Calculated results with some random noise added

{"compound": "Hf0.5Zr0.5O2 in hafnia's polar orthorhombic form, with Hf and Zr in alternate (001) planes", "system": "Y replacing a Hf atom", "method": "approximate HSE06", "remark": "the host may rearrange around Y_Hf(+1)", "ε(+1/0) above the valence band maximum [eV]": 0.33}
{"compound": "monoclinic HfO2", "space_group": "P21/c", "system": "S substituting for O next to substitutional Ba on the Hf site", "method": "approximate HSE06", "location of ε(+2/0) above the valence band edge [eV]": 2.6}